amorphous Zn0.88Al0.12Ox | ML-r2SCAN+rVV10 (remark: a learned potential made the glass) | E 91 GPa
amorphous Fe0.59P0.28Ti0.13 | ML-r²SCAN (remark: a learned potential made the glass; the modulus is about 15% above a fully relaxed glass's) | E 152 GPa
amorphous As5Se46S49 | ML-r2SCAN+rVV10 (remark: a learned potential made the glass) | E 10.6 GPa
amorphous Ti46Ni28Si26 oxide | ML-r2SCAN+rVV10 (remark: a learned potential made the glass) | E 97 GPa
amorphous Ta0.68Ge0.17Y0.15Ox | ML-r2SCAN+rVV10 (remark: a learned potential made the glass) | E 89 GPa
amorphous Ta0.47Hf0.35Nb0.11Al0.07Ox | ML-r2SCAN+rVV10 (remark: a learned potential made the glass) | E 106 GPa
amorphous Si96Pt4 oxynitride with 52% N | ML-r2SCAN+rVV10 (remark: a learned potential made the glass) | E 166 GPa
amorphous Si66Sr27Al7 oxynitride with 61% N | ML-r2SCAN+rVV10 (remark: a learned potential made the glass) | E 120 GPa